Crystal, Symmetry, Functional, Splitting between the lowest and second-lowest conduction bands [eV]
La2Y2Ag3SF13, P21/m, ML-r2SCAN, 0.94
monoclinic ZrLi₂K₂O₄, C2/m, ML-r2SCAN, 0.82
orthorhombic KNaSb₂Pd₂S₆, Fdd2, ML-r2SCAN+rVV10, 0.09
LaSe2B, P-1, ML-r2SCAN, 0.41
CsLaSeTe, R3m, ML-r2SCAN+rVV10, 1.27
Cs2Pb2BrCl5, Amm2, ML-r2SCAN+rVV10, 0.07
rhombohedral YTlRb₂Br₆, R3, ML-r2SCAN+rVV10, 0.16
tetragonal PbRbBrCl₂, P4/mbm, ML-r2SCAN+rVV10, 0.06
monoclinic GeH₂At₂, C2/m, ML-r2SCAN+rVV10, 0.78
triclinic C₂₀H₂₄As₂O₁₄Rb₂, P-1, ML-r2SCAN+rVV10, 0.11
orthorhombic Ba₂GeAs₂, Cmc2₁, ML-r2SCAN, 0.37
Tl2CdBr2F2, I4/mmm, ML-r2SCAN+rVV10, 1.52
Y2Ge2Te5WS2, P-3m1, ML-r2SCAN+rVV10, 0.38
orthorhombic Ca₅Te₃Se₇S₇, Cmce, ML-r2SCAN, 0.05
tetragonal Ga₂ZnMg₂Hf₂O₁₀, P4₁, ML-r2SCAN, 0.74
monoclinic Nb₃InO₉, P2₁, ML-r2SCAN, 0.13
monoclinic RaS₃O₁₀, P2₁/c, ML-r2SCAN, 0.48
orthorhombic NdLaBa₂O₅, Cmc2₁, ML-r2SCAN, 0.44
orthorhombic Hf₃Y₈Se₆O₃₄, Pnma, ML-r2SCAN, 0.02
orthorhombic Mg₃O₂F₂, Pnma, ML-r2SCAN+rVV10, 1.98
RbBa2Al2F11, I4/mmm, ML-r2SCAN, 0.65
hexagonal Sr₅P₃O₁₂I, P6₃/m, ML-r2SCAN, 0.68
Na2Th(SH)2S2, P-1, ML-r2SCAN+rVV10, 0.32
monoclinic Rh₂TlCs₃O₆, Cc, ML-r2SCAN, 0.06
rhombohedral Bi₂CsSbO₆, R3, ML-r2SCAN, 0.62
CsKCa2Sb2, P4mm, ML-r2SCAN+rVV10, 0.24
trigonal PuTeBr, P3m1, ML-r2SCAN+rVV10, 0.24
Cs7Rb8NaBe16As16, P4/nmm, ML-r2SCAN+rVV10, 0.08
trigonal ThNaTlCl₆, P-31c, ML-r2SCAN+rVV10, 0.00
monoclinic Nb₃HfIn₃Ba₅O₁₈, C2/m, ML-r2SCAN, 0.05
NaSc3O4Cl2, Cc, ML-r2SCAN, 0.06
tetragonal Gd₂ONI, I-4m2, ML-r2SCAN+rVV10, 0.62